Surrogate-model predictions

ZrSiO4 in I41/amd, vanadium migration by the interstitial mechanism, zircon-type, charge +3 by estimated r²SCAN => migration barrier 0.81 eV
La2O3 in P-3m1, Cu hopping via vacancies, hexagonal, on La's site, paired with a vacancy of La, charge -4 by surrogate HSE06 => long-range migration barrier 1.53 eV
diamond, +3 state of the Y interstitial by ML-predicted r2SCAN => migration enthalpy 2.72 eV
hcp Co, vacancy-mediated Cr_Co (V_Co partner) by estimated r2SCAN => long-range migration barrier 0.77 eV